# ML estimates (not first-principles results)

[ML-r2SCAN+U] V₂MnTa₂CaO₁₂ in Pbcn: logarithmic volume derivative of the magnetic moment = 0.07
[ML-DFT (r2SCAN)] Ca2Al12Fe3Pt9 in P1: logarithmic volume derivative of the magnetic moment = 1.28
[ML-r2SCAN+U] Fe3GeBi4P4O20 in P-1: logarithmic volume derivative of the magnetic moment = 0.01
[ML-DFT (r2SCAN)] FeAlGe in I4mm: logarithmic volume derivative of the magnetic moment = 2.10
[ML-DFT (r2SCAN)] Cr₃ZrGe₂ in P6₃/mmc: logarithmic volume derivative of the magnetic moment = 1.38
[ML-DFT (r2SCAN)] Mg3CrMn in Cmcm: logarithmic volume derivative of the magnetic moment = 0.47
[ML-DFT (r2SCAN)] Mn4Cu6Ag3Bi2Pd9 in P2/m: logarithmic volume derivative of the magnetic moment = 0.24
[ML-DFT (r2SCAN)] NiTi₄Sb₂ in I4/mcm: logarithmic volume derivative of the magnetic moment = 2.35
[ML-r2SCAN+U] Rb₂VO₈P₂ in P2₁2₁2₁: logarithmic volume derivative of the magnetic moment = 0.06
[ML-DFT (r2SCAN)] Ruddlesden-Popper MnSr₂O₄: logarithmic volume derivative of the magnetic moment = 0.42
[ML-DFT (r2SCAN)] Sc3Zn4InCo2NiPt5 in P-62m: logarithmic volume derivative of the magnetic moment = 1.02
[ML-r2SCAN+U] NiCdCaSrBa₆O₁₀ in P2: logarithmic volume derivative of the magnetic moment = 0.05
[ML-DFT (r2SCAN)] FeRhPtAl in F-43m: logarithmic volume derivative of the magnetic moment = 0.45
[ML-r2SCAN+U] FeH₄ in P2₁2₁2₁: logarithmic volume derivative of the magnetic moment = 1.34
[ML-r2SCAN+U] Mn₂TiSr₃O₉ in P1: logarithmic volume derivative of the magnetic moment = 0.51
[ML-r2SCAN+rVV10] AlFe₅Te₂ in I4/mmm: logarithmic volume derivative of the magnetic moment = 0.43
[ML-DFT (r2SCAN)] Cr₄CoNiSe₈ in F4̄3m: logarithmic volume derivative of the magnetic moment = 0.65
[ML-r2SCAN+U] BaCrF6 in R-3: logarithmic volume derivative of the magnetic moment = 0.05
[ML-DFT (r2SCAN)] Co₂SbTe₃ in Pm: logarithmic volume derivative of the magnetic moment = 2.53
[ML-r2SCAN+U] Sb₂NiRuO₈ in Cmmm: logarithmic volume derivative of the magnetic moment = 0.18
[ML-r2SCAN+U] Ti₁₁CuO₂₄ in Immm: logarithmic volume derivative of the magnetic moment = 0.51
[ML-DFT (r2SCAN)] AgNi₂In₃Mg₆ in R3̄: logarithmic volume derivative of the magnetic moment = 3.32
[ML-r2SCAN+U] MnNiSnF6 in P312: logarithmic volume derivative of the magnetic moment = 0.00